Estimates, from a fitted model

Table. ML-estimated melting point [K].
In0.74Pb0.26 [I4/mmm] | 443
Cl1 I2 Tl1 Zn1 | 612
Ce1 F5 K2 | 1201
F1 H4 N1 Na1 O3 P1 | 625
TbHoO3 | 2496
As1 Bi2 Ca4 | 1572
In1 Mn1 Sb1 | 824
Eu2 Mg1 | 910
As4 Br11 N3 | 334
Cd1 Ge1 Yb1 [P-62m] | 1294
As1 Ge1 S1 | 911
Ag14 Cu1 F12 H16 N2 O2 | 579
Hg2 S6 Ta9 | 1855
Cd40 H42 | 547
Li1 S2 Y1 | 1798
SeF4 | 250
TmBi2O4F | 1495
Br6 K3 La1 | 895
Co1 Ga2 | 1082
Ga1 In1 Mg1 Se4 | 1244
C2 Ge1 Nb2 | 2152
Ce1 N2 Sc1 | 2559
Cu2GeSnSe4 | 864
Cr2 Se4 Si1 | 1285